Estimated by a model fitted to DFT

Formula  Symmetry  System  Method  Result
ferroelectric orthorhombic hafnium oxide  -  complex of a Be atom occupying a Hf lattice site and the H interstitial  surrogate HSE06 hybrid DFT  binding energy ((Be_{Hf}-H_{i}) (q = +2) formed from Be_{Hf} (q = +1) + H_{i} (q = +1), positive if bound) 0.81 eV
diamond cubic Si  Fd-3m  interstitial Cl next to interstitial F  ML-HSE06 hybrid DFT  binding energy ((Cl_{i}-F_{i}) (q = 0) formed from Cl_{i} (q = +1) + F_{i} (q = -1), positive if bound) 1.34 eV
4H-silicon carbide  P63mc  complex of a Te atom occupying a Si lattice site and the N interstitial  ML-predicted HSE06 hybrid DFT  binding energy (Fermi energy at mid-gap, positive if bound) 0.93 eV
wurtzite gallium nitride  P63mc  complex of the Be interstitial and the vanadium interstitial  surrogate HSE06 hybrid DFT  binding energy ((Be_{i}-vanadium_{i}) (q = +4) formed from Be_{i} (q = +2) + vanadium_{i} (q = +2), positive if bound) -1.3 eV
β-gallium oxide  -  complex of a Lu atom occupying a Ga lattice site and a Te atom occupying an O lattice site  ML-HSE06 hybrid DFT  binding energy ((Lu_{Ga}-Te_{O}) (q = +4) formed from Lu_{Ga} (q = 0) + Te_{O} (q = +4), positive if bound) 0.29 eV
monoclinic ordered Hf0.5Zr0.5O2  Pc  complex of a S atom occupying an O lattice site and a Zr-on-O antisite, chemically ordered alloy  ML-HSE06 hybrid DFT  binding energy ((S_{O}-Zr_{O}) (q = -1) formed from S_{O} (q = 0) + Zr_{O} (q = -1), positive if bound) 0.75 eV